Neural-network predictions for materials that may not exist:

crystal; space group; theory; εs
monoclinic NaSO2; P2/c, No. 13; ML-DFT-r2SCAN; 6.05